Task: estimate the ML-r2SCAN meta-GGA result for Al3V8W (space group P3m1).
Answer: estimated band gap 0.00 eV